Surrogate-model predictions

ZrO2 in P42/nmc, arsenic migration by the interstitial mechanism, tetragonal, charge +3; ML-estimated r2SCAN; migration enthalpy 1.89 eV